Crystal	Space group	Method	Distance to the next conduction band of its spin [eV]
K4BaPu3O12 (potassium barium plutonium oxide)	No. 229	ML-r²SCAN	0.05
V2O3F2	P-1	ML-r²SCAN+U	0.05
CsEuNbS4 (cesium europium niobium sulfide)	No. 19	ML-r²SCAN+rVV10	0.02
RbFeV(P2O7)2	P1	ML-r²SCAN+U	0.12
BaFeWO6 (barium iron tungsten oxide)	No. 55	ML-r²SCAN	0.02
MgCrTeCl6	Pccm	ML-r²SCAN	0.00
AgMnCoO4	Imma	ML-r²SCAN+U	0.10
K2RbCe3Se2S4	No. 166	ML-r²SCAN+rVV10	0.02